Estimated by a model fitted to DFT

According to ML-predicted r2SCAN+rVV10, cubic ScSe(100) on a tetragonal ZnGeP2(100) substrate (remark: this method failed a lab check: work of separation) has a separation work of 1.19 J/m^2. At the ML-predicted r2SCAN+rVV10 level, MgCu2-type ScNi2(100) on a trigonal BaMg2Bi2(10-11) substrate (remark: this method failed a lab check: work of separation) shows a separation work of 1.66 J/m^2. At the ML-predicted r2SCAN+rVV10 level, hexagonal Dy(0001) on a L12 Ni3Si(110) substrate shows a separation work of 4.25 J/m^2. According to ML-predicted r2SCAN+rVV10, Im-3m V(100) on I4/mcm Ni2B(101) has a separation work of 4.72 J/m^2. At the ML-predicted r2SCAN+rVV10 level, cubic LaSe(100) on a hexagonal MgB2(10-11) substrate shows a separation work of 1.31 J/m^2. At the ML-predicted r2SCAN+rVV10 level, Al(111) on VC(110) (rock salt structure) (remark: this method has passed no lab check, and failed one on pairs that react) shows an ideal work of separation (W_sep) of 3.64 J/m^2. At the ML-predicted r2SCAN+rVV10 level, tetragonal Pt2Si(112) on a layered LiNbO2(0001) substrate (remark: this method failed a lab check: work of separation) shows a separation work of 1.16 J/m^2. According to ML-predicted r2SCAN+rVV10, palmierite-type Ba3P2O8(0001) on an orthorhombic Si2N2O(100) substrate has a separation work of 0.67 J/m^2.